Machine-learning estimates, not calculations

YPt2(110) covered by LaRh(010) by ML-r2SCAN+rVV10 => interfacial work of separation 2.67 J/m^2
BaSiF6(11-20) covered by SnSe(100) (Pnma) by ML-r2SCAN+rVV10 => interfacial work of separation 0.26 J/m^2
hexagonal C(0001) covered by Na(110) by ML-r2SCAN+rVV10 => interfacial work of separation 0.45 J/m^2
Ba2CaWO6(112) covered by IrGe(101) by ML-r2SCAN+rVV10 (remark: this method failed a lab check: work of separation) => interfacial work of separation 1.33 J/m^2